Estimates, from a fitted model

Columns: ML-estimated thermal conductivity λ [W m⁻¹ K⁻¹]; ML-estimated formation energy [eV/atom]; ML-estimated Young's modulus [GPa]; ML-estimated maximum zone-centre phonon frequency [meV]
Mn3Si2Au6 is 13 -0.18 89 34.0
MnCl2O6 is 2.7 -0.40 26.3 140
Mg2GeAs4 is 2.2 -0.40 66 40.8
NdFe2Ga10 is 10 -0.32 132 36.5
LaSeO3F is 1.7 -2.67 79 100
Nb2PdS6 is 13 -0.90 63 55.0
Ba2CaCdGa4O10 is 2.2 -2.50 108 96.2
Co4MnRu2O10 is 4.3 -1.38 163 87.3
GdS1.007O0.0018Mo0.0132 is 16 -2.29 120 33.2
Ir0.134Sr0.536Se2 is 0.72 -0.96 43.4 31.3
CrTe3 (Ama2) is 3.6 -0.26 52 28.6
BaSn0.9Ru0.1F4O0.08 is 0.9 -3.23 43.4 69.1
YbO3Rh (Pnma) is 5.5 -2.31 190 77.1
Nb0.92Hf0.08As is 5.9 -0.76 233 35.7
GaGeTe3 is 1.0 -0.27 41.0 37.1
cubic B0.9In0.1P (F-43m, no. 216) is 77 -0.44 287 99.7
Mg(YTe2)2 is 1.8 -1.46 43.2 27.9
Ca0.96Mg0.04SiO3 is 3.2 -3.39 132 136
Sc0.68Al0.32N is 9 -1.94 348 88.0
Sc0.48Yb1.52Si2O7 is 3.9 -3.50 195 130
CaNdAsO5 is 2.4 -2.92 127 105
TiCoH is 23 -0.40 202 121
LuBr3 is 1.5 -2.12 24.0 25.9
BaBiPbSe3F is 0.59 -1.40 53 28.1